A fitted model's guesses for materials that may not exist

[ML-r2SCAN] Ba₈Bi₃Pd₈Pt₂₇Sr₂ [P4/mmm]: mean sound velocity vm = 2.0 km s⁻¹
[ML-r2SCAN] GaIn₄Sr [Cmcm]: mean sound velocity vm = 1.7 km s⁻¹
[ML-r2SCAN] CsGe₅Y₄ [Cmcm]: mean sound velocity vm = 2.7 km s⁻¹
[ML-r2SCAN] Ga₃In₃RhSn₂ [P-62m]: mean sound velocity vm = 1.8 km s⁻¹
[ML-r2SCAN] HoNi2Bi [Amm2]: mean sound velocity vm = 2.0 km s⁻¹
[ML-r2SCAN] Ba2MgIrO6 [Fm-3m]: mean sound velocity vm = 3.7 km s⁻¹
[ML-r²SCAN+rVV10] F₃₀Nb₃PSb₂ [P2₁]: mean sound velocity vm = 1.6 km s⁻¹
[ML-r2SCAN] AgO₁₂Sb₃Sr₄ [Cmmm]: mean sound velocity vm = 3.5 km s⁻¹
[ML-r2SCAN] CuSn₃Y [I-4m2]: mean sound velocity vm = 1.5 km s⁻¹
[ML-r2SCAN] Ag₉AlCa₆ErSi₆ [P-6m2]: mean sound velocity vm = 2.9 km s⁻¹
[ML-r²SCAN+rVV10] C₆H₇Br₂NO [P2₁/c]: mean sound velocity vm = 1.8 km s⁻¹
[ML-r²SCAN+U] CuGa₂O₄ [I-4]: mean sound velocity vm = 2.8 km s⁻¹
[ML-r²SCAN+rVV10] Ag₂Mn₂P₂V₄Zn₅ [C222₁]: mean sound velocity vm = 3.1 km s⁻¹
[ML-r2SCAN] Ra3Ga2ZrO8 [P-3m1]: mean sound velocity vm = 3.0 km s⁻¹
[ML-r2SCAN] Mg2MnO3 [Cc]: mean sound velocity vm = 4.2 km s⁻¹
[ML-r2SCAN] Sr6Pd5 [P4/mbm]: mean sound velocity vm = 2.0 km s⁻¹
[ML-r2SCAN] ScCu5 [P6/mmm]: mean sound velocity vm = 3.0 km s⁻¹
[ML-r2SCAN] HfMnSi3Sn2Pd2Au6 [P-1]: mean sound velocity vm = 1.9 km s⁻¹
[ML-r2SCAN] Ga₂GePd₄Rh [Fmm2]: mean sound velocity vm = 2.5 km s⁻¹
[ML-r2SCAN] Co₂Ni₃Rh [Pmm2]: mean sound velocity vm = 3.4 km s⁻¹
[ML-r2SCAN] Ga₁₂Ir₄Ni₆Ru₃Sn₆ [Pmn2₁]: mean sound velocity vm = 3.0 km s⁻¹
[ML-r2SCAN] Rh₂Sn₅ [R-3m]: mean sound velocity vm = 2.1 km s⁻¹
[ML-r²SCAN+rVV10] C24H44Ag2O10 [R3]: mean sound velocity vm = 1.9 km s⁻¹
[ML-r2SCAN] YSn2Al4 [I4/mmm]: mean sound velocity vm = 2.8 km s⁻¹